Compound & Space group & Case & Method & Ionisation energy [eV] \\
\hline
LiZn$_{2}$InTe$_{4}$ (010) surface & Cmcm & from the bulk band edges & ML-HSE06 & 5.71 \\
Rb3K2IO6 & C2/m & (001) surface, from the bulk band edges & ML-HSE06 & 2.87 \\
Sb$_{2}$Te$_{3}$ (10$\bar{1}$) surface & P2$_{1}$/m & from the bulk band edges & ML-HSE06 & 4.68 \\
NaMgMoF6 & P-31c & (0001) surface, from the bulk band edges & ML-HSE06 & 5.68 \\
Ba2EuNbO6 & C2/m & (100) surface, from the bulk band edges & ML-HSE06 & 5.84 \\
BiRuAsO$_{6}$ (10$\bar{1}$2) surface & P$\bar{3}$1c & from the bulk band edges & ML-r2SCAN & 5.56 \\
NiGaF5 & Immm & (101) surface, from the bulk band edges & ML-r2SCAN+U & 8.99 \\
BaO3 & P21/m & (100) surface, from the bulk band edges & ML-HSE06 & 5.37 \\
Bi$_{2}$OSF$_{2}$ (010) surface & Pmc2$_{1}$ & from the bulk band edges & ML-r2SCAN & 6.54 \\
YCu3O6 & Cm & (40-1) surface, from the bulk band edges & ML-HSE06 & 7.29 \\
Na$_{2}$BaCoO$_{4}$ (102) surface & I$\bar{4}$2m & from the bulk band edges & ML-HSE06 & 5.19 \\
thenardite-type Cd$_{2}$SiO$_{4}$ (111) surface & - & from the bulk band edges & ML-HSE06 & 6.24 \\
Sr2TeSe & P4/mmm & (001) surface, from the bulk band edges & ML-r2SCAN+rVV10 & 4.75 \\
LiBa$_{2}$GaSe$_{4}$ (0001) surface & R$\bar{3}$ & from the bulk band edges & ML-HSE06 & 4.79 \\
LaAlSi$_{2}$S$_{6}$ (0001) surface & R3 & from the bulk band edges & ML-HSE06 & 6.75 \\
Ba$_{3}$PdIrO$_{6}$ (111) surface & C2/c & from the bulk band edges & ML-r2SCAN & 2.40 \\
GaSi$_{3}$N$_{5}$ (20$\bar{3}$) surface & C2/m & from the bulk band edges & ML-HSE06 & 6.86 \\
CrTaO4 & C2/m & (010) surface, from the bulk band edges & ML-HSE06 & 6.93 \\
AlSbTe (100) surface & Pnma & from the bulk band edges & ML-r2SCAN & 5.10 \\
As$_{4}$(P$_{2}$Se$_{6}$)$_{3}$ (100) surface & P2$_{1}$/c & from the bulk band edges & ML-HSE06 & 6.05 \\
MgCdZnO$_{3}$ (100) surface & Cmc2$_{1}$ & from the bulk band edges & ML-HSE06 & 6.78 \\
Cs$_{2}$WS$_{4}$ (001) surface & Pnma & from the bulk band edges & ML-r2SCAN+rVV10 & 5.23 \\
Ca$_{7}$Cd(O$_{2}$)$_{8}$ (1$\bar{1}$0) surface & P1 & from the bulk band edges & ML-HSE06 & 5.43 \\
Mg$_{2}$V$_{10}$CuTe$_{2}$O$_{30}$ ($\bar{3}$13) surface & P1 & from the bulk band edges & ML-r2SCAN+U & 7.10 \\
SbAlO$_{4}$ (010) surface & Cmmm & from the bulk band edges & ML-r2SCAN & 8.22 \\
Rb$_{3}$NbSe$_{4}$ (110) surface & I$\bar{4}$3m & from the bulk band edges & ML-HSE06 & 4.63 \\
Na$_{2}$CuAs (110) surface & Cmcm & from the bulk band edges & ML-HSE06 & 3.10 \\
AlVS$_{4}$ (112) surface & I4$_{1}$/a & from the bulk band edges & ML-r2SCAN & 6.55 \\
BaSiO$_{3}$ (100) surface & Pbcn & from the bulk band edges & ML-r2SCAN+U & 6.28 \\
Cs$_{2}$HgZnF$_{6}$ (111) surface & Fm$\bar{3}$m & from the bulk band edges & ML-r2SCAN & 5.99 \\
PbCPH$_{6}$Br$_{3}$ (13$\bar{1}$) surface & Pm & from the bulk band edges & ML-r2SCAN+rVV10 & 5.72 \\
Sr$_{3}$MnSn$_{2}$O$_{9}$ (10$\bar{1}$0) surface & P$\bar{3}$m1 & from the bulk band edges & ML-HSE06 & 7.12 \\